Mo(110) on BaWO4(001) (scheelite structure) by ML-r2SCAN+rVV10 with HSE06 band edges => Schottky barrier Φ$_n$ 1.66 eV
titanium nitride (001) bonded to tetragonal zirconia-type zirconia(101) by ML-r2SCAN+rVV10 with HSE06 band edges => Schottky barrier Φ$_n$ 1.14 eV
thallium(0001) bonded to zirconium silicate (100) by ML-r2SCAN+rVV10 with HSE06 band edges => Schottky barrier Φ$_n$ 1.52 eV
rhenium(0001) bonded to zinc gallate (001) by ML-r2SCAN+rVV10 with HSE06 band edges => Schottky barrier Φ$_n$ 0.96 eV
aluminum(111) bonded to Sr-ended strontium hafnate (010) by ML-r2SCAN+rVV10 with HSE06 band edges => Schottky barrier Φ$_n$ 1.41 eV
nickel(001) bonded to lanthanum oxybromide (001) by ML-r2SCAN+rVV10 with HSE06 band edges => Schottky barrier Φ$_n$ 1.42 eV
aluminum(001) bonded to lithium tantalate (11$\bar{2}$0) by ML-r2SCAN+rVV10 with HSE06 band edges => Schottky barrier Φ$_n$ 0.74 eV
cobalt(0001) bonded to β-silicon nitride-type silicon nitride (10$\bar{1}$0) by ML-r2SCAN+rVV10 with HSE06 band edges => Schottky barrier Φ$_n$ 3.60 eV
nickel(001) bonded to ceria(110) by ML-r2SCAN+rVV10 with HSE06 band edges => Schottky barrier Φ$_n$ 0.87 eV
gold(001) bonded to rutile-type germanium dioxide (100) by ML-r2SCAN+rVV10 with HSE06 band edges => Schottky barrier Φ$_n$ -0.17 eV
sodium(110) bonded to lead fluoride (111) by ML-r2SCAN+rVV10 with HSE06 band edges => Schottky barrier Φ$_n$ 1.06 eV
CuZn(110) bonded to lanthanum scandate (100) by ML-r2SCAN+rVV10 with HSE06 band edges => Schottky barrier Φ$_n$ 2.46 eV